Surrogate-model predictions

Formula & Functional & Remark & Work of separation (WoS) [J/m²] \\
\hline
tetragonal MnPd(001)/body-centered cubic Mo(100) junction & ML-predicted r²SCAN+rVV10 & - & 4.43 \\
α-Al(110)/cubic ErSb(100) junction & ML-predicted r²SCAN+rVV10 & - & 1.05 \\
hexagonal Ru$_7$B$_3$(10$\bar{1}$0)/monoclinic In$_6$S$_7$(001) junction & ML-predicted r²SCAN+rVV10 & this method failed a lab check: work of separation & 2.11 \\
monoclinic TaSb$_2$(20$\bar{1}$)/D03 LaMg$_3$(110) junction & ML-predicted r²SCAN+rVV10 & - & 1.9 \\